Within ML-r2SCAN+rVV10, a Ti₃AlN (110)/Mg₃P₂ (110) junction (remark: this method failed a lab check) is found to have a work of separation of 2.70 J/m2.

Within ML-r2SCAN+rVV10, a ScS (100)/Ni₃P (110) junction (remark: this method failed a lab check) is found to have a work of separation of 1.78 J/m2.

a Re (0001)/ScPd₃ (111) junction was studied in ML-r2SCAN+rVV10 (remark: this method failed a lab check), where its work of separation equals 4.45 J/m2.

Within ML-r2SCAN+rVV10, Pmmm KAuO2(010) on Fm-3m CsF(100) (remark: this method failed a lab check) is found to have a work of separation of 0.39 J/m2.

R3c Ag3AsS3(11-20) on Fm-3m BaSe(100) was studied in ML-r2SCAN+rVV10 (remark: this method failed a lab check), where its work of separation equals 0.64 J/m2.

a HfSi₂ (021)/LaMg (100) junction was studied in ML-r2SCAN+rVV10 (remark: this method failed a lab check), where its work of separation equals 2.55 J/m2.

Within ML-r2SCAN+rVV10, a PtS₂ (0001)/InN (101̄0) junction (remark: this method failed a lab check) is found to have a work of separation of 0.69 J/m2.

a bcc W (111)/PdF₄ (100) junction was studied in ML-r2SCAN+rVV10 (remark: this method failed a lab check), where its work of separation equals 5.82 J/m2.